Calculated results with some random noise added

Compound	Space group	System	Method	Result
Hf0.5Zr0.5O2 in hafnia's polar orthorhombic form, with Hf and Zr in alternate (001) planes	-	Al_int with charge +3	approximate r2SCAN	energy barrier for diffusion (excluding formation) (along [1 0 0]) 2.77 eV
tetragonal HfSiO4 (hafnium orthosilicate)	I41/amd	vanadium interstitial migration, zircon-type, +2 charge state, unpaired electrons: 3	approximate DFT-HSE06	migration energy (Em) parallel to [0 0 1] 0.97 eV